# Learned estimates of DFT results

Within an ML model of a dielectric-dependent hybrid + SOC, β-Al0.25Ga1.75O3/β-Al0.5In0.5GaO3 on β-In0.25Ga1.75O3(−201) (remark: this method failed a lab check) is found to have a ΔEv (β-Al0.25Ga1.75O3 relative to β-Al0.5In0.5GaO3) of -0.3 eV.
Within an ML model of a dielectric-dependent hybrid + SOC, LaGa0.75Sc0.25O3/AgTa0.5Nb0.5O3 on PbTiO3(001) (remark: this method failed a lab check) is found to have a ΔEv (LaGa0.75Sc0.25O3 relative to AgTa0.5Nb0.5O3) of -0.8 eV.
Within an ML model of a dielectric-dependent hybrid + SOC, Sr0.5Pb0.5TiO3/NaSbO3 on Sr0.5Pb0.5TiO3(001) (remark: this method failed a lab check) is found to have a ΔEv (Sr0.5Pb0.5TiO3 relative to NaSbO3) of 1.9 eV.
SrHfO3/BiSc0.25Lu0.75O3 on BiInO3(001) was studied in an ML model of a dielectric-dependent hybrid + SOC (remark: this method failed a lab check), where its ΔEv (SrHfO3 relative to BiSc0.25Lu0.75O3) equals -1.2 eV.
CaSnO3/La0.5Y0.5ScO3 on YScO3(001) was studied in an ML model of a dielectric-dependent hybrid + SOC (remark: this method failed a lab check), where its ΔEv (CaSnO3 relative to La0.5Y0.5ScO3) equals -0.9 eV.
β-(Al0.75In0.25)2O3/β-AlIn0.25Ga0.75O3 on β-Al1.5In0.5O3(−201) was studied in an ML model of a dielectric-dependent hybrid + SOC (remark: this method failed a lab check), where its ΔEv (β-Al1.5In0.5O3 relative to β-AlIn0.25Ga0.75O3) equals 0.0 eV.
Within an ML model of a dielectric-dependent hybrid + SOC, Ca0.5Pb0.5HfO3/BiGa0.5Y0.5O3 on SrTiO3(001) (remark: this method failed a lab check) is found to have a ΔEv (Ca0.5Pb0.5HfO3 relative to BiGa0.5Y0.5O3) of 0.2 eV.
PbTiO3/Ba0.5Pb0.5TiO3 on SrTiO3(001) was studied in an ML model of a dielectric-dependent hybrid + SOC (remark: this method failed a lab check), where its ΔEv (PbTiO3 relative to Ba0.5Pb0.5TiO3) equals 0.1 eV.